Properties predicted by machine learning for possibly hypothetical materials (not first-principles results):

- LiInS2 (R-3m), Li on In's site, in the growth that favours it most: ML-r2SCAN with HSE06 band edges (remark: further charges may be stable) defect formation enthalpy with the Fermi energy at midgap 0.76 eV
- AcPO₄ (P3₁21, no. 152), oxygen vacancy (VO), in the growth limit that most favours this defect: ML-r2SCAN with HSE06 band edges (remark: further charges may be stable) defect formation enthalpy with the Fermi energy at midgap 1.09 eV